Approximate values: calculated results with some random noise added.

System: V(C)-Al(C) in cubic C (Fd-3m, #227) (remark: Al_C–v_C(-3) may not be converged); functional: approximate HSE06 hybrid DFT; (-2/-3) thermodynamic transition level above the valence band edge: about 3.78 eV.
Turning to Li interstitial migration in rhombohedral YOF (R-3m, #166, q=+1) (remark: The lowest form's or the saddle's largest moves, in the smaller cell and then in HSE06, add up to over 0.8 Å, so HSE06's value is less sure), the approximate r2SCAN meta-GGA migration barrier ΔE_m in all three dimensions (upper limit) amounts to 2.47 eV.
Estimated E_c(ZnS0.0625Se0.4375Te0.5) - E_c(In0.875Al0.125As0.9375P0.0625) for the In0.875Al0.125As0.9375P0.0625/ZnS0.0625Se0.4375Te0.5 heterojunction on a (110) InP substrate (remark: this method failed a lab check: barrier for electrons) (approximate HSE06 + SOC): about 1.0 eV.
Modelling Sb_Ge or Sb_Si at the Si0.5Ge0.5/Si(110) interface (areal density 1.19 × 10¹⁴ cm⁻²) (remark: the alloy is an ordered stand-in) with approximate r2SCAN meta-GGA, one finds that the transfer energy from bulk Si to bulk Si0.5Ge0.5 is about 0.01 eV.
If approximate HSE06 hybrid DFT is used for H(i)-B(Ga) in zinc-blende GaAs (F-43m, #216), the resulting E_bind (neutral pair from neutral constituents, energy cost of separating the pair) is about 0.93 eV.
We consider ScAlN2 (110) (Pmc21) [wurtzite (10-10)] with a CuInSe2 (110) (I-42d) overlayer, for which the approximate r2SCAN+rVV10 with HSE06 band edges E_c(CuInSe2) - E_c(ScAlN2) is -2.67 eV.
